Estimated by a model fitted to DFT

Within ML-estimated r2SCAN+rVV10, VTc (111) grown on AlNbO₄ (001) (remark: this method failed a lab check: work of separation) is found to have a work of separation of 1.57 J/m².
ZnSnAs₂ (110) grown on ScAlN₂ (010) [wurtzite (10-10)] was studied in ML-estimated r2SCAN+rVV10, where its work of separation equals 1.27 J/m².
Within ML-estimated r2SCAN+rVV10, WSi₂ (110) grown on Ag₃Sn (100) is found to have a work of separation of 2.14 J/m².
Pt₃Si (10-1) grown on Sr₂ZnN₂ (001) was studied in ML-estimated r2SCAN+rVV10 (remark: this method failed a lab check: work of separation), where its work of separation equals 2.07 J/m².
HfS₂ (0001) grown on KAuO₂ (001) was studied in ML-estimated r2SCAN+rVV10, where its work of separation equals 0.34 J/m².
Within ML-estimated r2SCAN+rVV10, P213 CoSi(111) on Pnma SrCO3(001) (remark: this method failed a lab check: work of separation) is found to have a work of separation of 0.66 J/m².
Within ML-estimated r2SCAN+rVV10, SrSn (001) grown on PbSe (100) (remark: this method failed a lab check: work of separation) is found to have a work of separation of 0.81 J/m².
Pt (111) grown on NbIr₃ (111) was studied in ML-estimated r2SCAN+rVV10, where its work of separation equals 5.27 J/m².
HfSi₂ (010) grown on LaNi₂ (111) was studied in ML-estimated r2SCAN+rVV10, where its work of separation equals 3.19 J/m².
Within ML-estimated r2SCAN+rVV10, Zr (0001) grown on SrIn₂O₄ (100) (remark: this method failed a lab check: work of separation) is found to have a work of separation of 4.34 J/m².
Nb (110)/RuSi (110) (caesium chloride structure) was studied in ML-estimated r2SCAN+rVV10 (remark: this method has passed no lab check, and failed one on pairs that react), where its work of separation equals 4.2 J/m².
Within ML-estimated r2SCAN+rVV10, La (111)/OsB₂ (210) (ruthenium diboride structure) (remark: this method has passed no lab check, and failed one on pairs that react) is found to have a work of separation of 3.2 J/m².
FeAl₆ (001) grown on KLaO₂ (0001) was studied in ML-estimated r2SCAN+rVV10 (remark: this method failed a lab check: work of separation), where its work of separation equals 0.37 J/m².
Within ML-estimated r2SCAN+rVV10, GaSb (110) grown on SrBi₂O₄ (100) is found to have a work of separation of 0.44 J/m².
Within ML-estimated r2SCAN+rVV10, P-4m2 AlInP2(100) [zincblende (110)] on Fm-3m Mg2Si(110) is found to have a work of separation of 1.13 J/m².
Within ML-estimated r2SCAN+rVV10, NdB₆ (111) grown on ThSe (100) is found to have a work of separation of 1.45 J/m².
La (001)/IrO₂ (101) (rutile structure) was studied in ML-estimated r2SCAN+rVV10 (remark: this method has passed no lab check, and failed one on pairs that react), where its work of separation equals 4.96 J/m².
Within ML-estimated r2SCAN+rVV10, ScNi₂ (100) grown on Sc₅Ge₃ (10-10) is found to have a work of separation of 3.23 J/m².
PtGe₂ (110) grown on NaF (100) was studied in ML-estimated r2SCAN+rVV10 (remark: this method failed a lab check: work of separation), where its work of separation equals 0.2 J/m².
MgAu (110) grown on Sn (110) was studied in ML-estimated r2SCAN+rVV10, where its work of separation equals 1.39 J/m².
Ni (111)/B-terminated MoB₂ (0001) (rhombohedral MoB₂ structure) was studied in ML-estimated r2SCAN+rVV10 (remark: this method has passed no lab check, and failed one on pairs that react), where its work of separation equals 4.54 J/m².
Within ML-estimated r2SCAN+rVV10, TbZn (110) grown on AlSb (110) (remark: this method failed a lab check: work of separation) is found to have a work of separation of 1.67 J/m².
P63/mcm Ti5Si3(0001) on Cmc21 Rb2S3(110) was studied in ML-estimated r2SCAN+rVV10 (remark: this method failed a lab check: work of separation), where its work of separation equals 2.75 J/m².
Within ML-estimated r2SCAN+rVV10, Rb₂PtC₂ (10-10) grown on CaSb₂O₆ (10-12) is found to have a work of separation of 0.76 J/m².
ZrNi₃ (0001) grown on CoGa₃ (111) was studied in ML-estimated r2SCAN+rVV10, where its work of separation equals 3.2 J/m².
Within ML-estimated r2SCAN+rVV10, Bi₃Se₄ (0001) grown on β-Co (110) is found to have a work of separation of 2.2 J/m².
RuO₂ (101) grown on Bi₂O₂Se (112) was studied in ML-estimated r2SCAN+rVV10 (remark: this method failed a lab check: work of separation), where its work of separation equals 0.66 J/m².
BeAl₂O₄ (100) grown on K₂S (111) was studied in ML-estimated r2SCAN+rVV10, where its work of separation equals 1.41 J/m².
C2/m TiO(001) on I4/mcm CoSn2(101) was studied in ML-estimated r2SCAN+rVV10, where its work of separation equals 1.75 J/m².
Within ML-estimated r2SCAN+rVV10, TiRu (110) grown on NiSb₂ (101) is found to have a work of separation of 2.67 J/m².
HfSi (001) grown on TaNi₂ (110) was studied in ML-estimated r2SCAN+rVV10, where its work of separation equals 3.7 J/m².
Within ML-estimated r2SCAN+rVV10, Im-3m W(111) on I4/m Zr5Te4(100) is found to have a work of separation of 2.58 J/m².